At the ML-HSE level, a (1 0 -1) slab of monoclinic Ra₂ZnO₃ in C2/c (from the bulk band edges) shows a CBM depth below vacuum of 0.16 eV.